Provenance: each value below was estimated by a machine-learned model emulating the named method, and none was calculated or measured. Some random noise has been added.

With ML-estimated r²SCAN+rVV10, the film-substrate work of separation (including relaxation, with the impurity remaining on the surface where it is more stable) for the In (101)/Mo2N (100) (anti-anatase type) interface after the addition of 0.43 ML of nitrogen (remark: this method has passed no lab check, and failed one on pairs that react) is 1.4 J/m².
For reference, the ML-estimated r²SCAN+rVV10 work of separation after relaxation for Sb (0001) on B-terminated ZrB2 (0001) (aluminium diboride type) with fluorine at a dose of 8.7e14 cm^-2 between them (remark: this method has passed no lab check, and failed one on pairs that react) is about 1.0 J/m².
ML-estimated r²SCAN+rVV10 puts the relaxed work of separation for B-terminated TiB2 (0001) (aluminium diboride type) coated with Pt (111), with 7.2 nitrogen atoms per square nanometre at the boundary (remark: this method has passed no lab check, and failed one on pairs that react) at 2.87 J/m².
Modelling Cr (110) deposited over a sheet density of 1.2e15 chromium atoms per cm² on LaOBr (001) (matlockite type) (remark: this method failed a lab check: a work of adhesion's change between two substrates) with ML-estimated r²SCAN+rVV10, one finds that the relaxed work of separation is 0.8 J/m².
Our ML-estimated r²SCAN+rVV10 estimate of the relaxed work of separation for SnO2 (101) (rutile type) covered first with 5.5 atoms of boron per square nanometre and then with Sn (100) (remark: this method failed a lab check: a work of adhesion's change between two substrates) is 0.5 J/m².
Using ML-estimated r²SCAN+rVV10, we find that the work of separation (relaxed separated slabs minus the joined interface, per unit area, with the impurity on its preferred side) for Zn (0001) in contact with W2C (101) (ζ-Fe2N type) across an interface containing 12.9 atoms of oxygen per square nanometre (remark: this method has passed no lab check, and failed one on pairs that react) is 0.8 J/m².
In the case of Ru (0001)/TiO2 (110) (rutile structure) with aluminum at 2.6 atoms per nm² between film and substrate (remark: not checked against measurements), the relaxed separation work (lower of the values for leaving the impurity on the film or on the substrate) from ML-estimated r2SCAN is about 1.17 J/m².
At the ML-estimated r2SCAN level, the relaxed separation work for Nb (110) in contact with MgO (001) (rock salt type) across an interface containing hydrogen at 5.7 atoms per nm² (remark: not checked against measurements) is about 0.4 J/m².
Note that the ML-estimated r²SCAN+rVV10 interfacial work of separation (both surfaces relaxed, impurity retained by the one that binds it more strongly) for the Ga (010)/TiSi (001) (FeB type) interface after the addition of boron at a dose of 1.1e15 cm^-2 (remark: this method has passed no lab check, and failed one on pairs that react) is 1.79 J/m².
